Approximate values: calculated results with some random noise added.

Evaluating the acceptor level (0/1-) below Ec for the hydrogen–nitrogen complex (Hᵢ–N_P) in cubic indium phosphide (F4̄3m, no. 216) (remark: at or just beyond a band edge in HSE06) with approximate HSE gives -0.24 eV.
For C migration by the interstitial mechanism in LaAlO3 (R-3c, rhombohedral, charge -2), the approximate r²SCAN energy barrier for three-dimensional migration is about 2.08 eV.
Approximate r2SCAN with HSE06 band edges electron injection barrier for Si(001) with a LaSi overlayer, with Sn segregation (remark: this method failed its lab check): about -0.40 eV.
This section concerns S on O's site next to interstitial F in monoclinic HfO2 (P21/c) (remark: S_O–F_i can rearrange into a lower defect; F_i can rearrange into a lower defect), whose complex binding energy for S_O (q = 0) + Fᵢ (q = -1) → (S_O–Fᵢ) (q = -1) (energy cost of separating the pair) in approximate HSE is 0.37 eV.
Property: complex binding energy for neutral pair from neutral constituents (energy cost of separating the pair); system: In on Hf's site next to Si on Hf's site in monoclinic HfO2 (P21/c); approximate HSE value: 0.30 eV.
Our approximate HSE estimate of the metastable double donor level (2+/1+) below Ec for the zinc–sulfur complex (Zn_Ga–S_O) in β-gallium oxide (C2/m, no. 12) is about 2.9 eV.
In the case of the vacancy–zinc complex (Va_Ga–Zn_Ga) in alpha-gallium nitride (remark: Zn_Ga–v_Ga(0) can rearrange into a lower defect; the host may rearrange around Zn_Ga–v_Ga(0); Zn_Ga–v_Ga can rearrange into a lower defect), the acceptor level (0/1-) below Ec from approximate HSE is about 1.74 eV.
Result for the chlorine–calcium complex (Cl_O–Ca_Al) in α-alumina (R3̄c, no. 167), approximate HSE level, complex binding energy for neutral pair from neutral constituents (energy cost of separating the pair): 8.25 eV.
Entry for the vacancy–germanium complex (Va_O–Ge_La) in hexagonal lanthanum oxide (P3̄m1, no. 164): approximate r²SCAN transition level (3+/1+) above Ev = about 1.88 eV.
